Formula; Symmetry; System; Method; Remark; Result
a-Sr₀.₅₄Y₀.₂₅Si₀.₂₁O₁.₃₃₅; -; -; an ML model of a learned potential; -; density 4.26 g/cm³
Si₀.₆₅₆₂₅Ge₀.₃₁₂₅Sn₀.₀₃₁₂₅/In₀.₀₆₂₅Al₀.₃₁₂₅Ga₀.₆₂₅As heterostructure, strained to Ge (110); -; -; ML-HSE06 + spin-orbit coupling; this method failed a lab check; hole barrier from the first layer into the second 0.32 eV
a-Mo₀.₄La₀.₀₇O₀.₀₄H₀.₄₉ (1.895 g/cm3); -; -; ML-r²SCAN+rVV10; a learned potential made the glass; Young's modulus 111 GPa
orthorhombic ZnBaTeS; #63; -; ML-r²SCAN; -; electron effective mass 0.35 electron masses
CdIn4Sb4S; R3m; (11-20) surface; ML-RPBE; -; adsorption energy of S by RPBE 0.17 eV
Rb2TeCl4; P4/mmm; (111) surface; ML-r²SCAN; -; ionization energy 5.24 eV
β-Al₁.₂₅Ga₀.₇₅O₃/β-Ga₂O₃ heterostructure, strained to β-In₀.₂₅Ga₁.₇₅O₃ (2̄01); -; -; an ML model of a dielectric-dependent hybrid + spin-orbit coupling; this method failed a lab check; electron barrier from the first layer into the second -1.01 eV
monoclinic PdZn₂Hf₃Lu₃F₂₇; #14; -; ML-r²SCAN; -; electronic permittivity 2.37
tetragonal Ir₂Sr₃O₉; #82; -; ML-r²SCAN; -; estimated band gap 0.81 eV
a-Y₀.₄₇Bi₀.₄Nb₀.₁₃O₁.₆₃; -; -; ML-r²SCAN+rVV10; a learned potential made the glass; density 6.65 g/cm³
Mg₂GeO₄(111) covered by KPrTe₂(101̄4); -; -; ML-r²SCAN+rVV10; this method failed a lab check; work of separation 1.45 J/m²
monoclinic C₁₉H₁₈N₂O; #9; -; ML-r²SCAN+rVV10; -; hole mass 11.1 m_e